Estimates, from a fitted model

# ML-estimated elastic stiffness c_11 [gigapascals]
Au0.7Co0.3 is 202
Ni2FeSn is 157
Mg3Al2Ge3O12 is 273
ScI3 is 30.7
NaTm0.85Y0.15O2 is 213
BaNb2O9Pb3 is 123
LiTmO2 (I41/amd) is 201
Co0.99Mn0.01O2H2 is 129
Al0.56In0.24Co6.32W0.88 is 269
Fe0.77Ni0.23 is 165
Si0.08Pb0.92 is 48.7
ScH2.25F0.75 is 155
CsK3Cr2O8 is 49.6
Zn0.9Ag0.1 (P63/mmc) is 132
SrZnGeO4 is 124
Fe0.48Mn0.52 is 180
SiPt3 is 308
CSn3 is 110
F2 is 6.3
LuPt2C is 275
YbIr4As12 is 236
Pt4B is 331
La2Nb9P7 is 275
EuTi0.96Nb0.04O3 is 321